Calculated results with some random noise added

approximate HSE06 gives the Sc_Hf-Sr_Hf complex in ferroelectric orthorhombic HfO2 (remark: the host may rearrange around Sc_Hf–Sr_Hf(+1); the host may rearrange around Sr_Hf(+1)) a binding energy (positive if they attract) (Sc_Hf(0) + Sr_Hf(+1) → Sc_Hf–Sr_Hf(+1)) of 0.25 eV.